Within ML-r2SCAN+rVV10 with HSE06 band edges, R-3m InGeAu(0001) on Fd-3m Ge(111) is found to have a valence band offset ΔE_v (positive if lower in Ge) of -0.6 eV.
Within ML-r²SCAN, Na2PO3F (space group C2/c) (remark: without LO-TO splitting) is found to have a highest-frequency Γ mode without LO–TO splitting of 1198 cm-1.
Within ML-r2SCAN+U, CrRb6O8 (space group Pm-3) (remark: without LO-TO splitting) is found to have a highest-frequency Γ mode without LO–TO splitting of 831 cm-1.
Within ML-r2SCAN+rVV10 with HSE06 band edges, tetragonal Co2B (211) deposited on tetragonal CuAlS2 (101) (remark: this method failed a lab check) is found to have a Schottky barrier to the conduction band of 1.8 eV.
Within ML-HSEsol, Cd4Mg2Te5S (space group P3m1) is found to have a static ε_r of 9.
PmBO3 (space group Pnma) was studied in ML-r²SCAN, where its E_f equals -3.3 eV atom⁻¹.
The (211) surface of LaPd6NaS8 (space group Pm-3) was studied in ML-RPBE, where its CO adsorption energy (RPBE) equals -1.0 eV.
the Cu3AsTe4 (110) surface (space group P-43m) was studied in an ML model of the study of adsorption in HSE06 (starting from r2SCAN's structures), where its adsorption energy E_ads of O at the HSE06 level equals 1.7 eV.
Fe4MoSc (space group F-43m) was studied in ML-r2SCAN, quasi-harmonic to first order, where its mean linear thermal expansion coefficient at 300 K from r2SCAN equals 10 ppm/K.
Bi(0001) on KCl(110) (rock salt structure) was studied in ML-r2SCAN+rVV10 (remark: this method failed a lab check), where its work of separation (WoS) equals 0.2 J m⁻².
Within ML-r²SCAN, Yb on a diamond (110) substrate is found to have an interfacial energy σ of 3.4 J m⁻².
PdMgTeO6 (space group Pnc2) was studied in ML-r²SCAN, where its static ε_r equals 12.
CuNb3O8 (space group Cmcm) was studied in ML-r²SCAN, where its r2SCAN high-frequency relative permittivity equals 6.4.
Within ML-r2SCAN+rVV10, amorphous Si0.5W0.24La0.14Bi0.12O1.896N0.143 (remark: a learned potential made the glass) is found to have a density of 4.7 g/cm³.
PdZnCsF5 (space group Imma) was studied in ML-r²SCAN, where its hole effective mass m_p* equals 1.2 m₀.
the NbLaSiGe3O12 (311) surface (space group Pbcn) was studied in ML-r²SCAN, where its surface energy σ equals 1.1 J m⁻².
Within ML-r²SCAN, amorphous Si0.94Y0.06O1.047N0.615 (remark: a learned potential made the glass) is found to have an ε_s of 6.3.
The (10-11) surface of SrLa2Co (space group R-3m) was studied in ML-r²SCAN, where its work function Φ equals 2.5 eV.
Cs2CuMnCl6 (space group P4/nmm) (at 300 K) was studied in ML-r2SCAN+U+rVV10, where its isotopically pure lattice thermal conductivity equals 0.9 W/(m K).
KZnSiO5B (space group P212121) (T/K = 300) was studied in ML-r²SCAN, where its isotopically pure lattice thermal conductivity equals 1.4 W/(m K).
Within ML-r²SCAN, CrTi23O48 (space group Cm) is found to have a bulk modulus of 190 GPa.
Ibam SiSe2(110) on P21/c HfO2(11-1) was studied in ML-r2SCAN+rVV10 (remark: this method failed a lab check), where its work of interfacial separation equals 0.3 J m⁻².
Within ML-r²SCAN, Ni2CuAlLi7Ge4 (space group P-6m2) is found to have an average linear thermal expansion coefficient at 300 K of 21 ppm/K.
P63/mmc Hf(0001) on P6/mmm TaB2(10-11) was studied in ML-r2SCAN+rVV10 (remark: this method failed a lab check), where its work of interfacial separation equals 4.4 J m⁻².